Estimated by a model fitted to DFT

NbAu₂(101̄0) grown on Hf₃Ge₂(110) / estimated r2SCAN+rVV10 / work of interfacial separation: 4.32 J/m²
TiGa₃(001) grown on Ir₄Si₅(001) / estimated r2SCAN+rVV10 / work of interfacial separation: 3.52 J/m²
Pnnm RuAs2(010) on I41/a CaZnF4(101) / estimated r2SCAN+rVV10 / work of interfacial separation: 0.72 J/m²
NiAl(110) on a RuB₂(110) (ruthenium diboride structure) substrate / estimated r2SCAN+rVV10 (remark: this method has passed no lab check, and failed one on pairs that react) / work of separation (WoS): 3.49 J/m²
PbS(110) grown on SrS₂(001) / estimated r2SCAN+rVV10 / work of interfacial separation: 0.68 J/m²
SmRh(100) grown on RbI(100) / estimated r2SCAN+rVV10 (remark: this method failed a lab check: work of separation) / work of interfacial separation: 0.57 J/m²
Ir(100) grown on ilmenite-type CaSnO₃(011̄2) / estimated r2SCAN+rVV10 (remark: this method failed a lab check: work of separation) / work of interfacial separation: 1.85 J/m²
Pt(001) on a Ti-ended Ti₃SiC₂(0001) (312 MAX structure) substrate / estimated r2SCAN+rVV10 (remark: this method has passed no lab check, and failed one on pairs that react) / work of separation (WoS): 6.78 J/m²